Machine-learning estimates for materials that may not exist (not simulated directly).

[ML-r2SCAN+rVV10 with HSE06 band edges] Al4CO4 (010) (Cmc21) on a CaGa4O7 (110) (C2/c) substrate: valence band offset (Al4CO4 relative to CaGa4O7) = 0.5 eV
[ML-r2SCAN+rVV10 with HSE06 band edges] P31c Si3N4(10-10) on Fm-3m Rb2Se(111): valence band offset (Si3N4 relative to Rb2Se) = -0.6 eV
[ML-r2SCAN+rVV10 with HSE06 band edges] GdGaO3 (001) (Pnma) on a GeTe (11-20) (R3m) substrate (remark: 4f levels left out): valence band offset (GdGaO3 relative to GeTe) = -3.6 eV
[ML-r2SCAN+rVV10 with HSE06 band edges] R-3m CaCN2(01-12) on I-42d CuGaSe2(110): valence band offset (CaCN2 relative to CuGaSe2) = -1.9 eV
[ML-r2SCAN+rVV10 with HSE06 band edges] MgGeP2 (001) (I-42d) on a Li2O (111) (Fm-3m) substrate: valence band offset (MgGeP2 relative to Li2O) = 1.5 eV
[ML-r2SCAN+rVV10 with HSE06 band edges] Bi2Te2S (0001) (R-3m) on a Mg2Ge (110) (Fm-3m) substrate: valence band offset (Bi2Te2S relative to Mg2Ge) = -0.9 eV
[ML-r2SCAN+rVV10 with HSE06 band edges] AlF3 (10-14) (R-3c) on a HfSiO4 (100) (I41/amd) substrate: valence band offset (AlF3 relative to HfSiO4) = -2.6 eV
[ML-r2SCAN+rVV10 with HSE06 band edges] Cmcm SnSe(010) on P4mm BaTiO3(100): valence band offset (SnSe relative to BaTiO3) = 2.9 eV
[ML-r2SCAN+rVV10 with HSE06 band edges] FeP2 (101) (Pnnm) on a WS2 (0001) (P63/mmc) substrate: valence band offset (FeP2 relative to WS2) = -0.2 eV
[ML-r2SCAN+rVV10 with HSE06 band edges] Pnma La2TiO5(001) on I-42d SiO2(101): valence band offset (La2TiO5 relative to SiO2) = 2.0 eV
[ML-r2SCAN+rVV10 with HSE06 band edges] NaI (100) (Fm-3m) on a Cu3TaSe4 (100) (P-43m) substrate: valence band offset (NaI relative to Cu3TaSe4) = -0.9 eV
[ML-r2SCAN+rVV10 with HSE06 band edges] F-43m TiNiSn(100) on Amm2 BaTiO3(100), fit 2: valence band offset (TiNiSn relative to BaTiO3) = 2.8 eV
[ML-r2SCAN+rVV10 with HSE06 band edges] Pm-3m K3OI(110) on Fd-3m ZnRh2O4(110): valence band offset (K3OI relative to ZnRh2O4) = 0.5 eV
[ML-r2SCAN+rVV10 with HSE06 band edges] InGaP2 (100) (P-4m2) [zincblende (110)] on a MgAl2O4 (110) (Fd-3m) substrate: valence band offset (InGaP2 relative to MgAl2O4) = 3.4 eV
[ML-r2SCAN+rVV10 with HSE06 band edges] MgO (100) (Fm-3m) on an Ag4SiO4 (101) (P42/n) substrate: valence band offset (MgO relative to Ag4SiO4) = -0.6 eV
[ML-r2SCAN+rVV10 with HSE06 band edges] Sr2NI (10-11) (R-3m) on a B6P (01-12) (R-3m) substrate: valence band offset (Sr2NI relative to B6P) = 0.9 eV
[ML-r2SCAN+rVV10 with HSE06 band edges] CsGeI3 (11-20) (R3m) on a ZnF2 (100) (P42/mnm) substrate: valence band offset (CsGeI3 relative to ZnF2) = 4.6 eV
[ML-r2SCAN+rVV10 with HSE06 band edges] NaF (100) (Fm-3m) on a SnSe2 (0001) (P-3m1) substrate: valence band offset (NaF relative to SnSe2) = -2.1 eV
[ML-r2SCAN+rVV10 with HSE06 band edges] Na2HgO2 (001) (I4/mmm) on a CdSe (110) (F-43m) substrate: valence band offset (Na2HgO2 relative to CdSe) = 0.3 eV
[ML-r2SCAN+rVV10 with HSE06 band edges] BiVO4 (11-1) (C2/c) on a La2O3 (0001) (P-3m1) substrate: valence band offset (BiVO4 relative to La2O3) = -0.1 eV
[ML-r2SCAN+rVV10 with HSE06 band edges] Ga2Te5 (101) (I4/m) on a Li3TaO4 (001) (C2/c) substrate: valence band offset (Ga2Te5 relative to Li3TaO4) = 3.1 eV
[ML-r2SCAN+rVV10 with HSE06 band edges] Fm-3m SnF3(100) on R-3m TlBiTe2(10-14): valence band offset (SnF3 relative to TlBiTe2) = -3.0 eV
[ML-r2SCAN+rVV10 with HSE06 band edges] K3As (0001) (P63/mmc) on a MgS (100) (Fm-3m) substrate: valence band offset (K3As relative to MgS) = 3.2 eV
[ML-r2SCAN+rVV10 with HSE06 band edges] Cmcm DyCl3(001) on Pbam PbZrO3(001) (remark: 4f levels left out): valence band offset (DyCl3 relative to PbZrO3) = -2.1 eV
[ML-r2SCAN+rVV10 with HSE06 band edges] In2O3 (110) (Ia-3) on a CuInS2 (110) (I-42d) substrate: valence band offset (In2O3 relative to CuInS2) = -2.0 eV
[ML-r2SCAN+rVV10 with HSE06 band edges] AlSb (110) (F-43m) on a B6As (01-12) (R-3m) substrate: valence band offset (AlSb relative to B6As) = 1.4 eV
[ML-r2SCAN+rVV10 with HSE06 band edges] I41/a BaAu2O4(100) on P42/mnm ZrO2(101): valence band offset (BaAu2O4 relative to ZrO2) = 0.5 eV
[ML-r2SCAN+rVV10 with HSE06 band edges] LiH (100) (Fm-3m) on a BiOCl (001) (P4/nmm) substrate: valence band offset (LiH relative to BiOCl) = 3.1 eV
[ML-r2SCAN+rVV10 with HSE06 band edges] CaCN2 (01-12) (R-3m) on a MgSe (100) (Fm-3m) substrate: valence band offset (CaCN2 relative to MgSe) = -1.4 eV
[ML-r2SCAN+rVV10 with HSE06 band edges] R3m CsGeI3(11-20) on Pnma PbCl2(100): valence band offset (CsGeI3 relative to PbCl2) = 2.7 eV
[ML-r2SCAN+rVV10 with HSE06 band edges] Bi4Si3O12 (110) (I-43d) on a CdTe (110) (F-43m) substrate: valence band offset (Bi4Si3O12 relative to CdTe) = -2.1 eV
[ML-r2SCAN+rVV10 with HSE06 band edges] SrF2 (111) (Fm-3m) on a SrTa2O6 (001) (Pnma) substrate, fit 4: valence band offset (SrF2 relative to SrTa2O6) = -2.2 eV